Surrogate-model predictions

When the iron–cadmium complex (FeAl–CdAl) in α-Al2O3 [#167] is calculated with ML-estimated HSE06 hybrid DFT, the binding energy (energy cost of separating the pair) for Fermi energy at the conduction band edge is -0.67 eV.

When the fluorine–fluorine complex (FN–FN) in hexagonal BN is calculated with ML-predicted HSE06 hybrid DFT, the binding energy (energy cost of separating the pair) for (F_N-F_N)′ formed from F_N′ + F_N× is 1.8 eV.

When the vacancy–selenium complex (VGa–SeN) in wurtzite GaN is calculated with ML-predicted HSE06 hybrid DFT, the binding energy (energy cost of separating the pair) for Fermi energy at mid-gap is 2.73 eV.

We ran ML-HSE06 hybrid DFT on the palladium–germanium complex (PdC–GeSi) in 3C-CSi [#216] and found that its binding energy (energy cost of separating the pair) for neutral pair from neutral constituents is 0.1 eV.

When Al on La's site next to Ca on La's site in hexagonal La2O3 [P-3m1] is calculated with estimated HSE06 hybrid DFT, the binding energy (energy cost of separating the pair) for neutral pair from neutral constituents is 0.32 eV.

When the tungsten–lutetium complex (WHf–LuZr) in monoclinic HfO4Zr [#7] (ordered mixed crystal) is calculated with ML-estimated HSE06 hybrid DFT, the binding energy (energy cost of separating the pair) for (Lu_Zr-W_Hf)• formed from Lu_Zr′ + W_Hf•• is 0.48 eV.

When the yttrium–tellurium complex (YGa–TeAs) in ZB AsGa is calculated with ML-predicted HSE06 hybrid DFT, the binding energy (energy cost of separating the pair) for (Te_As-Y_Ga)• formed from Te_As• + Y_Ga× is 0.05 eV.

We ran ML-estimated HSE06 hybrid DFT on the fluorine–beryllium complex (F_i–Be_i) in diamond (C) and found that its binding energy (energy cost of separating the pair) for Fermi energy at mid-gap is 1.92 eV.